Q: What does ML-r²SCAN give for orthorhombic Mo₂CuGa₅ (Cmmm, No. 65)?
A: The shear modulus is 97 GPa.

Task: estimate the ML-r²SCAN result for monoclinic Zr₅Rh₄ (C2/m, No. 12).
Answer: shear modulus 39.0 GPa

Task: estimate the ML-r²SCAN result for orthorhombic TaAu₄Al (Cmmm, No. 65).
Answer: shear modulus 41.2 GPa

Task: estimate the ML-r²SCAN result for tetragonal MoCrCo₂ (P4/mmm, No. 123).
Answer: shear modulus 103 GPa

Q: What does ML-r2SCAN+rVV10 give for orthorhombic ZnBe₂Te₃ (Imm2, No. 44)?
A: The shear modulus is 35.7 GPa.

Q: What does ML-r2SCAN+rVV10 give for cubic Ir₂Pb₆ZnIn₇ (Fd3̄m, No. 227)?
A: The shear modulus is 23.9 GPa.

Task: estimate the ML-r²SCAN result for LiLaGe (Pnma).
Answer: shear modulus 34.3 GPa

Task: estimate the ML-r²SCAN result for orthorhombic RbBeCrS₃ (Cmcm, No. 63).
Answer: shear modulus 29.5 GPa